According to ML-r2SCAN+U, the (130) surface of Fe2Si2O7 (space group C2/m) has a valence band maximum below the vacuum level of 7.38 eV.

According to ML-DFT (r2SCAN), the ZnGeAsP(13-1) surface (space group Cc) has a valence band maximum below the vacuum level of 5.33 eV.

According to ML-DFT (r2SCAN), the SrZrN2(0001) surface (space group R-3m) has a valence band maximum below the vacuum level of 1.99 eV.

At the ML-DFT (r2SCAN) level, the LaSiAsP2(010) surface (space group Pna21) shows a valence band maximum below the vacuum level of 5.00 eV.

According to ML-DFT (r2SCAN), the Ba2FeUO6(111) surface (space group Fm-3m) has a valence band maximum below the vacuum level of 3.24 eV.

According to ML-DFT (r2SCAN), the NaLa2Sc2Se4S4(001) surface (space group P-1) has a valence band maximum below the vacuum level of 4.72 eV.

According to ML-r2SCAN+rVV10, the Fr3In2AlTe6(1-10) surface (space group P1) has a valence band maximum below the vacuum level of 4.35 eV.

According to ML-DFT (r2SCAN), the CsLiIn2Se4(110) surface (space group Ima2) has a valence band maximum below the vacuum level of 5.00 eV.

According to ML-r2SCAN+rVV10, the BaCuAlSi2S7(10-10) surface (space group P61) has a valence band maximum below the vacuum level of 5.24 eV.

At the ML-r2SCAN+U+rVV10 level, the NaGeVO4(110) surface (space group Pnma) shows a valence band maximum below the vacuum level of 4.81 eV.

According to ML-r2SCAN+rVV10, the TlCaLaTeO6(110) surface (space group F-43m) has a valence band maximum below the vacuum level of 5.71 eV.

According to ML-DFT (r2SCAN), the MgInGaO4(0001) surface (space group R3m) has a valence band maximum below the vacuum level of 6.35 eV.

At the ML-r2SCAN+rVV10 level, the HfTlAg2Cl9(01-12) surface (space group R-3m) shows a valence band maximum below the vacuum level of 7.17 eV.

At the ML-r2SCAN+rVV10 level, the CaPbSe2(113) surface (space group P4/mmm) shows a valence band maximum below the vacuum level of 4.41 eV.

According to ML-r2SCAN+U+rVV10, the (101) surface of Cu2TiO5 (space group P21/c) has a valence band maximum below the vacuum level of 7.18 eV.

According to ML-r2SCAN+rVV10, the Cs4SrI6(11-20) surface (space group R-3c) has a valence band maximum below the vacuum level of 5.65 eV.

According to ML-DFT (r2SCAN), the Ca4LaSbSe4(310) surface (space group I4/m) has a valence band maximum below the vacuum level of 3.89 eV.

At the ML-r2SCAN+rVV10 level, the Mg3Al4C4S(0001) surface (space group P63/mmc) shows a valence band maximum below the vacuum level of 4.10 eV.

At the ML-r2SCAN+U level, the V2SiO6(210) surface (space group Pnma) shows a valence band maximum below the vacuum level of 6.44 eV.

According to ML-DFT (r2SCAN), the (0001) surface of CsRbSn2O3 (space group R-3m) has a valence band maximum below the vacuum level of 2.63 eV.

At the ML-r2SCAN+rVV10 level, the K2Sb4S7(111) surface (space group C2/c) shows a valence band maximum below the vacuum level of 4.75 eV.

At the ML-r2SCAN+rVV10 level, the Hg3AsSe4Br(10-10) surface (space group P63mc) shows a valence band maximum below the vacuum level of 5.77 eV.

At the ML-r2SCAN+rVV10 level, the Pr3Si2Se8I(11-1) surface (space group C2/c) (remark: 4f levels left out) shows a valence band maximum below the vacuum level of 5.98 eV.

At the ML-DFT (r2SCAN) level, the BaCu2F8(101) surface (space group C2) shows a valence band maximum below the vacuum level of 8.68 eV.